# Learned estimates of DFT results for materials that may not exist (not calculations)

## monoclinic Li9Al2Sn2As5O20 [C2], (1 1 -1) facet
ML-RPBE results
RPBE ΔE_ads(*N): 2.00 eV

## BaF2(111)/Ir(001) interface
ML-r²SCAN+rVV10 results
remark: this method failed a lab check
interface separation energy: 0.66 J/m²